Crystal	Symmetry	Theory	Result
U3YLa3B37	Immm	ML-r2SCAN	absorption of a small sphere in water (400 to 700 nm) 15 μm²/μm³
ScCo2Al	Pmma	ML-r2SCAN	elastic constant (C66) 90 GPa
SrTePtS	Pnma	ML-HSE06	estimated band gap with spin-orbit coupling 0.9 eV
U2CuNaP2O12	P2_1/c	ML-DD-r²SCANH with spin-orbit coupling	excess of the least direct gap over the band gap by DD-r2SCANH 0.01 eV
ZnCuRh6	C2/m	ML-r2SCAN	elastic constant (C66) 134 GPa
C14H12FNO4	C2	ML-r2SCAN	r2SCAN gap without the coupling 3.3 eV
RbSeCN	Pnma	ML-r²SCAN+rVV10	highest longitudinal phonon frequency at gamma 2171 cm-1
Ir5TaZr6	Cmmm	ML-r2SCAN	lowest plasma frequency 3.7 eV